Learned estimates of DFT results for possibly hypothetical materials.

When the interface of AlAs0.875P0.125 with GaAs, (110) orientation, at the in-plane lattice constant of In0.6875Al0.3125P is calculated with ML-HSE06 + SOC (remark: this method failed a lab check), the valence-band edge of the first layer above that of the second layer is -0.62 eV.
When Sc3RuC4 on ZnO(0001) is calculated with ML-DFT (r2SCAN), the interfacial energy is -4.64 J/m^2.
We ran an ML model of the study of a defect (r2SCAN+rVV10, against HSE06's band edges, with one trapped carrier's self-interaction removed) on a substitutional Al impurity at the Mg site (Al(Mg)) in CdMg2Te3 (space group #36) (remark: further charges may be stable) and found that its E_f(defect) at EF = (EV + EC)/2 for the most favorable chemical potentials is 0.03 eV.
We ran ML-hybrid DFT (HSE06) on GeVO4 (space group P6522) and found that its electronic contribution to the dielectric constant is 4.16.